Surrogate-model predictions for possibly hypothetical materials:

At the ML-r²SCAN level, LuMoNO5Sr2 (10-1) [P-1, no. 2] shows a surface energy of 1.06 J/m^2. At the ML-r²SCAN level, the (010) surface of NdGa3Fe3Pd6 [Immm] shows a surface energy of 1.45 J/m^2. At the ML-r²SCAN level, the (001) facet of Er-123 (Ba2Cu3ErO7) shows a surface energy of 0.82 J/m^2. At the ML-r²SCAN level, B2MnNbPd (11-2) [P1, no. 1] shows a surface energy of 2.24 J/m^2. At the ML-r²SCAN level, CCoGe6K (120) [P2, no. 3] shows a surface energy of 0.76 J/m^2. At the ML-r²SCAN level, the (100) surface of Bi2In3O5F5 [P-1] shows a surface energy of 0.55 J/m^2. At the ML-r²SCAN level, the (10-10) surface of Lu8Ga6Co7Ge6Os7 [P63/mmc] shows a surface energy of 1.75 J/m^2. At the ML-r²SCAN level, the (100) surface of MgAgZn4 [F-43m] shows a surface energy of 0.96 J/m^2. At the ML-r2SCAN+rVV10 level, the (11-20) surface of In2MgAl3 [R-3m] shows a surface energy of 0.74 J/m^2. According to ML-r2SCAN+rVV10, Ge2Ru8Ta3Ti3 (210) [Pm-3m, no. 221] has a surface energy of 2.72 J/m^2. According to ML-r²SCAN, In3Pt2 (11-22) [P-3m1, no. 164] has a surface energy of 0.94 J/m^2. According to ML-r2SCAN+rVV10, the (130) surface of MnGeI4 [Cmcm] has a surface energy of 0.20 J/m^2.